Output of a DFT surrogate for materials that may not exist (not calculations):

crystalline Cr3Ir on an amorphous ZrO2 substrate was studied in ML-DFT-r2SCAN (remark: a learned potential made the glass; this method failed a lab check), where its Φm,eff equals 4.22 eV.
zircon-type HfSiO4(101) on orthorhombic SrSi6N8(010) was studied in ML-r²SCAN+rVV10 with HSE06 band edges, where its VBO (HfSiO4 relative to SrSi6N8) equals -2.24 eV.
Within ML-r²SCAN with HSE06's shift, a-Hf0.64Si0.36O1.41N0.4 (remark: a learned potential made the glass; this method failed a lab check) is found to have an estimated E_Tauc of 4.29 eV.
Within ML-DFT-r2SCAN, Ca3ZnY4S10 in Pca21 (remark: without LO-TO splitting) is found to have a highest optical phonon frequency at Γ of 357 cm-1.
F-43m ZnSe(110) on Fm-3m KCl(100) was studied in ML-r²SCAN+rVV10 with HSE06 band edges, where its VBO (ZnSe relative to KCl) equals 2.13 eV.
Within ML-r²SCAN+rVV10 with HSE06 band edges, Fe(110) on WO3(010) (monoclinic tungsten trioxide structure) is found to have an n-type Schottky barrier of -0.10 eV.
In2 Ru2 S1 Se2 Zn1 in P1 was studied in ML-GW (G0W0@r²SCAN), where its estimated bandgap energy equals 0.48 eV.
B1 F2 N1 in Pmma was studied in ML-r²SCAN+rVV10, where its B0 equals 19.1 GPa.
Within an ML model of a dielectric-dependent hybrid + spin-orbit coupling, β-Al0.5In0.5GaO3/β-Al0.75In0.25GaO3 on β-Al0.25Ga1.75O3(010) (remark: this method failed a lab check) is found to have a CBO (β-Al0.75In0.25GaO3 relative to β-Al0.5In0.5GaO3) of 0.66 eV.
Substitutional Mo on the Cu site in Cu1 P3 Si2 in Cc was studied in ML-DFT-HSE06 (remark: further charges may be stable), where its donor level (0/1+) above Ev equals 0.57 eV.
A dilute Ga solute in Zr in P6/mmm was studied in ML-DFT-r2SCAN, where its impurity solution energy relative to its pure element equals -0.85 eV.
Within ML-DFT-r2SCAN, the GaAs(110)–WIr3 interface is found to have an interfacial energy of 1.38 J m-2.
O vacancy in CaPbO3 in Pnma was studied in ML-r²SCAN with HSE06 band edges (remark: further charges may be stable), where its donor level (0/1+) above Ev equals 1.76 eV.
Within ML-r²SCAN+U, Cr1 Cu1 O4 in P2_1 is found to have a B0 of 38.6 GPa.
ZnBeTe2 in Pmn21 was studied in ML-r²SCAN+rVV10, where its estimated bandgap energy equals 2.03 eV.
monolayer GeS on VS2 was studied in ML-r²SCAN+rVV10, where its ideal work of separation (unrelaxed) equals 0.35 J m-2.
amorphous Si96Zn4 oxide was studied in ML-DFT-r2SCAN (remark: a learned potential made the glass), where its static relative permittivity equals 3.93.
the monolayer h-BN/Ir(111) interface was studied in ML-r²SCAN+rVV10, where its ideal work of separation (unrelaxed) equals 0.44 J m-2.
Within ML-DFT-r2SCAN, Ba4 O10 Zr3 (1 0 0) in I4/mmm (from the bulk band edges) is found to have an ionisation energy of 4.63 eV.
Within ML-DFT-r2SCAN, Al3 Os1 in P4_2/mnm is found to have an isotope-pure κph at T = 300 K, averaged over directions (BTE, r2SCAN) of 8.5 W/m-K.
Y in dilute solid solution in Mn in P4_132 was studied in ML-DFT-r2SCAN, where its impurity solution energy relative to its pure element equals 0.99 eV.
Hf1 O5 Tm2 in C2/c was studied in ML-DFT-HSE06 (remark: 4f levels left out), where its estimated bandgap energy equals 5.92 eV.
the InAs(110)–ScB2 interface was studied in ML-DFT-r2SCAN, where its interfacial energy equals 1.03 J m-2.
amorphous Ga41Si24Te30Se5 was studied in ML-DFT-HSE06 (remark: a learned potential made the glass), where its estimated gap without tail states equals 1.80 eV.
Within ML-r²SCAN with hybrid band edges, an amorphous Sr0.5La0.5Se1.07N0.12/4H-SiC gate stack (remark: a learned potential made the glass; this method failed a lab check) is found to have a CBO (Sr0.5La0.5Se1.07N0.12 relative to 4H-SiC) of -0.11 eV.
Within ML-r²SCAN+rVV10, B and Cd on each other's sites in CdB2O4 in C2/m (charge: 0) is found to have a formation energy of a close antisite pair of 4.51 eV.
Si3 Y2 in Cmcm was studied in ML-r²SCAN, from the Fermi surface, where its average plasma frequency equals 3.53 eV.
Within ML-DFT-r2SCAN, Sm in dilute solid solution in Rh is found to have an impurity solution energy relative to its pure element of -0.49 eV.
Co1 Ga4 Mg1 in P4/n was studied in ML-DFT-r2SCAN, where its G equals 39.5 GPa.
fcc Ag(100)/rhombohedral Bi2Te3(0001) was studied in ML-r²SCAN+rVV10 with HSE06 band edges (remark: this method failed a lab check), where its n-type Schottky barrier equals -0.85 eV.
Hg1 S1 Se2 Zn2 (1 0 0) in Imm2 was studied in ML-r²SCAN+rVV10, where its surface energy per unit area equals 0.47 J m-2.
Ba2 H6 K1 Pt1 in Fm-3m was studied in ML-DFT-HSE06, where its estimated bandgap energy equals 0.00 eV.